# ML estimates for materials that may not exist

compound & functional & remark & low-frequency dielectric constant \\
\hline
amorphous Ti$_{22.7}$La$_{12.8}$O$_{64.5}$ & ML-r2SCAN & a learned potential made the glass & 26.7 \\